Predictions of a model fitted to DFT for materials that may not exist.

With ML-r²SCAN, we obtain for a (001) slab of Y₅Mg₄Al₄Fe₁₅ (space group P4/nmm) a surface energy of 0.94 J/m².

With ML-r²SCAN, we obtain for the Ca₂N–AlGaN₂ (101̄0) interface an interface energy of 0.57 J/m².